compound & space group & system & method & remark & result \\
\hline
SrZn₃Cu₈Se₈ & Pnma, No. 62 & - & ML-HSE06 & - & estimated band gap 1.14 eV \\
LiSbF₆ & R3̄, No. 148 & Te at the F position & ML-HSE06 & further charges may be stable & acceptor level (-1/0) above Ev 5.99 eV \\
GaMo4Se8 & Imm2 & Ga vacancy, in the growth that favours it most & ML-r²SCAN with HSE06 band edges & further charges may be stable & formation energy (EF = Eg/2) 1.39 eV \\
ScTi₂ZnC & P4/mmm, No. 123 & - & ML-r2SCAN & - & room-temperature resistivity 37.0 μΩ cm \\